4H-SiC/a-In<sub>0.8</sub>Ta<sub>0.2</sub>O<sub>1.7</sub> interface by ML-r²SCAN with hybrid band edges (remark: a learned potential made the glass; this method failed a lab check) => electron injection barrier -1.73 eV
Ba(Br<sub>3</sub>)<sub>2</sub> [P2<sub>1</sub>/m], Te-for-Br substitution by ML-HSE06 (remark: further charges may be stable) => (-/0) defect level above the top of the valence band 1.47 eV
amorphous As17Si8Se75 by ML-r²SCAN+D3 (remark: a learned potential made the glass) => energy of formation -0.07 eV/atom
beryllium telluride (110) covered by cubic copper(I) iodide (110) by ML-r²SCAN+rVV10 with HSE06 band edges => valence band discontinuity ΔE<sub>v</sub> (positive if higher in the film) -0.13 eV
magnesium sulfide/ZnCdS (Zn fraction 0.625) interface, pseudomorphic on Si(001) by ML-HSE06 + SOC (remark: this method failed a lab check) => conduction band discontinuity ΔE<sub>c</sub> (positive if higher in the second layer) -0.80 eV
ScTa6Ni2N9 [Pm] by ML-r²SCAN => K<sub>0</sub> 296 GPa
AlGaAs<sub>2</sub>(112) [zincblende (110)]/LaPd<sub>3</sub>(111) interface by ML-r²SCAN+rVV10 (remark: this method failed a lab check) => ideal work of separation (W<sub>sep</sub>) 1.87 J/m²
C2/m TaAs2(100) on Pbcn MgNb2O6(110), fit 4 by ML-r²SCAN+rVV10 with HSE06 band edges (remark: this method failed a lab check) => electron Schottky barrier 1.23 eV
CaLa<sub>2</sub>Au [Fm-3m] by ML-r²SCAN => bulk resistivity at room temperature 81 μΩ cm
Ba<sub>3</sub>Ag<sub>6</sub>Ge<sub>6</sub>Se<sub>5</sub>S<sub>10</sub> [P-1] by ML-r²SCAN+rVV10 => hole mass 1.63 m_e
amorphous B52Nb33Ta15 oxide by ML-r²SCAN+rVV10 (remark: a learned potential made the glass) => Young modulus 56 GPa
(311) Fe<sub>2</sub>AuGa surface [Fm-3m] by ML-r²SCAN => vacuum work function 4.40 eV
GaAlSbAs [R3m], interstitial H by an ML model of the study of a defect (r²SCAN, against HSE06's band edges) (remark: further charges may be stable) => mid-gap defect formation energy in the most favourable chemical-potential limit 1.69 eV
HgNi6O7 [P-3m1] by ML-r²SCAN+U => K<sub>0</sub> 185 GPa
Ce<sub>3</sub>GaSn<sub>2</sub>Au<sub>3</sub> [P-31m] by ML-r²SCAN => enthalpy of formation -0.81 eV/atom
AlBSiSrO<sub>x</sub>N<sub>y</sub> glass (Al:B:Si:Sr = 50:31:14:5, O:N = 52:48) by ML-r²SCAN+rVV10 (remark: a learned potential made the glass) => Young modulus 143 GPa
yttrium tetraboride [P4/mbm] by ML-r²SCAN, quasi-harmonic to first order => average linear CTE at room temperature (r2SCAN) 5.4 ppm/K
BiSbTeSe<sub>2</sub> [R3m] by ML-r²SCAN and r²SCAN+rVV10 => static dielectric constant ε<sub>0</sub> 91
Nb5Al [Cmmm] by ML-r²SCAN => K<sub>0</sub> 168 GPa
Ta<sub>4</sub>Si<sub>3</sub>O<sub>16</sub> [I-43m] by ML-r²SCAN => K<sub>0</sub> 155 GPa
NbV<sub>2</sub>Si<sub>2</sub>BiO<sub>12</sub> [P4<sub>2</sub>mc] by ML-HSE06 => optical permittivity ε<sub>opt</sub> 4.87
AuGaS<sub>2</sub> [R-3m], O-for-S substitution by ML-r²SCAN+rVV10 with HSE06 band edges (remark: further charges may be stable) => (-/0) defect level above the top of the valence band 1.77 eV
Ge<sub>0.24</sub>As<sub>0.5</sub>Te<sub>0.26</sub> glass by ML-r²SCAN+rVV10 (remark: a learned potential made the glass) => formation energy E<sub>f</sub> 0.10 eV/atom
La<sub>0.54</sub>Al<sub>0.27</sub>Si<sub>0.13</sub>Ta<sub>0.06</sub>O<sub>1.625</sub> glass by an ML model of a learned potential => density (d) 5.25 g/cc